These calculated values have been blurred a little, so none is exact.

In the case of F in Au at 600 K, the segregation energy at the deepest site from approximate r²SCAN is about 0.04 eV.
Going by approximate r²SCAN, the segregation energy at the deepest site for the Ti host with Ta solute at T = 850 K should be -0.22 eV.
According to approximate r²SCAN, the segregation energy at the deepest site for the Ag host with vanadium solute at T = 600 K equals 0.24 eV.
Method: approximate r²SCAN; property: segregation energy at the deepest site; structure: the Cu host with K solute at T = 500 K; value: about -1.76 eV.
The approximate r²SCAN value of the segregation energy at the deepest site for the Ag host with S solute at T = 500 K is about -0.82 eV.
For Si in Ag at 550 K, we find the approximate r²SCAN segregation energy at the deepest site to be -0.53 eV.
